ML-r2SCAN shifted to the HSE06 gap predicts that KRbSiPb₂F₁₂ (P312, No. 149) has an index of refraction at 589 nm for light polarized perpendicular to the c-axis of 1.53. ML-r2SCAN shifted to the HSE06 gap gives ScAgSeSO8 (I41md) an index of refraction at 589 nm for light polarized perpendicular to the c-axis of 1.83. ML-r2SCAN shifted to the HSE06 gap gives Li₂NaTaS₄ (I4̄2m, No. 121) an index of refraction at 589 nm for light polarized perpendicular to the c-axis of 2.27. ML-r2SCAN shifted to the HSE06 gap gives CdLaAlTe₄ (I4̄, No. 82) an index of refraction at 589 nm for light polarized perpendicular to the c-axis of 3.33. ML-r2SCAN+U shifted to the HSE06 gap predicts that Ba2CeWO6 (I4/m) has an index of refraction at 589 nm for light polarized perpendicular to the c-axis of 2.06. ML-r2SCAN shifted to the HSE06 gap gives LiSbF6 (R-3m) an index of refraction at 589 nm for light polarized perpendicular to the c-axis of 1.42. ML-r2SCAN+rVV10 shifted to the HSE06 gap gives Rb2Y2TeS3 (P3m1) an index of refraction at 589 nm for light polarized perpendicular to the c-axis of 2.47. ML-r2SCAN+U shifted to the HSE06 gap gives Cs2Mn3V2O8(CO3) (P63/m) an index of refraction at 589 nm for light polarized perpendicular to the c-axis of 1.97. ML-r2SCAN shifted to the HSE06 gap gives TlOF (P4₁2₁2, No. 92) an index of refraction at 589 nm for light polarized perpendicular to the c-axis of 2.22. ML-r2SCAN+rVV10 shifted to the HSE06 gap gives Au₃Ce₃NpSe₈ (R3̄m, No. 166) an index of refraction at 589 nm for light polarized perpendicular to the c-axis of 3.06. ML-r2SCAN+U shifted to the HSE06 gap gives Ag2IrScO4 (P-3m1) an index of refraction at 589 nm for light polarized perpendicular to the c-axis of 2.76. ML-r2SCAN shifted to the HSE06 gap gives kesterite Ag₂CdSnS₄ an index of refraction at 589 nm for light polarized perpendicular to the c-axis of 2.75. ML-r2SCAN+U shifted to the HSE06 gap gives Mn₂CeTh₃(PO₄)₆ (R3, No. 146) an index of refraction at 589 nm for light polarized perpendicular to the c-axis of 1.72. ML-r2SCAN shifted to the HSE06 gap predicts that Ag₂BeHfS₄ (I4̄, No. 82) has an index of refraction at 589 nm for light polarized perpendicular to the c-axis of 2.63. ML-r2SCAN shifted to the HSE06 gap gives InAlWO₆ (P3̄1c, No. 163) an index of refraction at 589 nm for light polarized perpendicular to the c-axis of 2.21. ML-r2SCAN shifted to the HSE06 gap gives Si₃In₂S₃ (R3̄, No. 148) an index of refraction at 589 nm for light polarized perpendicular to the c-axis of 3.84. ML-r2SCAN+rVV10 shifted to the HSE06 gap predicts that ScGa₃S₆ (P3̄1c, No. 163) has an index of refraction at 589 nm for light polarized perpendicular to the c-axis of 2.56. ML-r2SCAN shifted to the HSE06 gap gives Ra2Fe2OS2F2 (I4/mmm) an index of refraction at 589 nm for light polarized perpendicular to the c-axis of 2.16. ML-r2SCAN shifted to the HSE06 gap predicts that ScIn₃C₃ (P6₃/mmc, No. 194) has an index of refraction at 589 nm for light polarized perpendicular to the c-axis of 3.84. ML-r2SCAN+rVV10 shifted to the HSE06 gap predicts that Sr₂Ca₃Hg₃O₄F₁₂ (R3̄m, No. 166) has an index of refraction at 589 nm for light polarized perpendicular to the c-axis of 1.75. ML-r2SCAN+U shifted to the HSE06 gap gives SbCoPuO₆ (P4₂nm, No. 102) an index of refraction at 589 nm for light polarized perpendicular to the c-axis of 2.34. ML-r2SCAN shifted to the HSE06 gap + SOC gives Cs₇Al₇GeTe₂₂Pb₇ (P4₃2₁2, No. 96) an index of refraction at 589 nm for light polarized perpendicular to the c-axis of 3.51. ML-r2SCAN+rVV10 shifted to the HSE06 gap gives In₂KNpCl₆ (R3, No. 146) an index of refraction at 589 nm for light polarized perpendicular to the c-axis of 1.83. ML-r2SCAN shifted to the HSE06 gap predicts that Ba₂BeSeO₆ (I4/m, No. 87) has an index of refraction at 589 nm for light polarized perpendicular to the c-axis of 1.98. ML-r2SCAN+rVV10 shifted to the HSE06 gap predicts that Ag2FCl (I-42d) has an index of refraction at 589 nm for light polarized perpendicular to the c-axis of 2.06. ML-r2SCAN+rVV10 shifted to the HSE06 gap gives KCsSnBr6 (P312) an index of refraction at 589 nm for light polarized perpendicular to the c-axis of 1.78. ML-r2SCAN+U shifted to the HSE06 gap predicts that NiPtF6 (P-31c) has an index of refraction at 589 nm for light polarized perpendicular to the c-axis of 1.79. ML-r2SCAN shifted to the HSE06 gap predicts that La₂HTe₂F (P6̄m2, No. 187) has an index of refraction at 589 nm for light polarized perpendicular to the c-axis of 3.11. ML-r2SCAN+rVV10 shifted to the HSE06 gap predicts that SnGeSe₄ (P4₁22, No. 91) has an index of refraction at 589 nm for light polarized perpendicular to the c-axis of 3.54. ML-r2SCAN+U+rVV10 shifted to the HSE06 gap gives KCrCdPbI₂Cl₆ (P312, No. 149) an index of refraction at 589 nm for light polarized perpendicular to the c-axis of 2.03. ML-r2SCAN shifted to the HSE06 gap gives ZnGaAsS (R3m, No. 160) an index of refraction at 589 nm for light polarized perpendicular to the c-axis of 3.04. ML-r2SCAN shifted to the HSE06 gap gives BaP (P6̄m2, No. 187) an index of refraction at 589 nm for light polarized perpendicular to the c-axis of 2.88.